# ML estimates for known or invented materials (not simulated directly)

We ran ML-DFT (r2SCAN) on WB2 on InGaP2(110) and found that its interface energy is 1.63 J/m².
When the (111) facet of Ca7VGe2N9 (space group C2, No. 5) (from the bulk band edges) is calculated with ML-hybrid DFT (HSE06), the ionization potential is 3.66 eV.
When CaVO4 (space group C2/c, No. 15) is calculated with ML-r2SCAN+U, the hole mass is 4.2 m_e.
When amorphous Si90B10 oxynitride with 89% N is calculated with ML-r2SCAN with HSE06's shift (remark: a learned potential made the glass; this method failed a lab check), the predicted Tauc gap is 4.51 eV.
When a Si0.53125Ge0.375Sn0.09375/InxAl1−xAs (x = 0.5625) heterostructure on a (110) Ge substrate is calculated with ML-HSE06 + SOC (remark: this method failed a lab check), the electron barrier from the first layer into the second is 0.11 eV.
When Ca3SnSe (space group Pm-3m, No. 221) is calculated with ML-hybrid DFT (HSE06), the electronic permittivity is 14.3.
We ran ML-DFT (r2SCAN) on Bi2SbSe (space group Pmm2, No. 25) and found that its plasma frequency is 6.51 eV.
We ran ML-DFT (r2SCAN) on La2Mg2B2N5Cl (space group R-3m, No. 166) and found that its bulk modulus is 88 GPa.
When H2O (space group I4_1/amd, No. 141) is calculated with ML-DFT (r2SCAN) (remark: without LO-TO splitting), the highest zone-center phonon is 3226 cm-1.
We ran ML-DFT (r2SCAN) on a neutral vacant promethium site in Pm3Ga5O12 (space group C2/m, No. 12) (Pm-rich growth conditions) and found that its formation energy is 14.59 eV.
We ran ML-DFT (r2SCAN) on TlZnHgO2 (space group C2, No. 5) and found that its shear modulus is 11.2 GPa.
When SrMg2N2(0001) on a KAuO2(011) substrate is calculated with ML-r2SCAN+rVV10 with HSE06 band edges, the valence offset (film less substrate) is 1.76 eV.
When the ScPd3(100)/Ca4As2O(001) interface is calculated with ML-r2SCAN+rVV10 with HSE06 band edges (remark: this method failed a lab check), the electron barrier is 0.55 eV.
When the (100) facet of GeVO4 (space group Cmmm, No. 65) (from the bulk band edges) is calculated with ML-r2SCAN+U, the ionization potential is 7.20 eV.
When the (010) facet of Na2Pd(NO2)4 (space group Pna2_1, No. 33) is calculated with ML-DFT (r2SCAN), the surface energy is 0.21 J/m2.
We ran ML-hybrid DFT (HSE06) on NaYMg2(BF4)8 (space group C2/m, No. 12) and found that its predicted band gap is 9.96 eV.
When the dilute limit of Al doping in bcc Cr is calculated with ML-DFT (r2SCAN), the heat of solution from its element is -0.40 eV.
When PbGe7O16 (space group P1, No. 1) is calculated with ML-DFT (r2SCAN), the shear modulus is 18.0 GPa.
When Fe(110)/1L-WSSe (Se side down) is calculated with ML-r2SCAN+rVV10, the unrelaxed work of separation is 1.19 J/m².
When SiO2 with a crystalline HfZrN2 overlayer is calculated with ML-DFT (r2SCAN) (remark: a learned potential made the glass), the unrelaxed work of separation is 0.79 J/m².
When Zn5Pb3Se2O13 (space group Cm) is calculated with ML-DFT (r2SCAN) (remark: without LO-TO splitting), the highest zone-center phonon is 795 cm-1.
We ran ML-DFT (r2SCAN) on BaY2ZnO5 (space group Immm) (at 300 K) and found that its isotopically pure lattice thermal conductivity is 3.4 W/(m K).
We ran ML-r2SCAN+rVV10 on Fr2BrO2 (space group R3c, No. 161) and found that its predicted band gap is 1.49 eV.
We ran ML-DFT (r2SCAN) on a-GeTeS (atomic ratio Ge:Te:S = 35:55:10) (remark: a learned potential made the glass) and found that its static dielectric constant is 24.0.